Calculated results with some random noise added

Task: estimate the approximate HSE06 result for the (La<sub>Zr</sub> + Mg<sub>Zr</sub>) complex in monoclinic zirconia (P2<sub>1</sub>/c) (remark: the host may rearrange around La_Zr–Mg_Zr(-1)).
Answer: transition level above valence band (-1/-3) 1.52 eV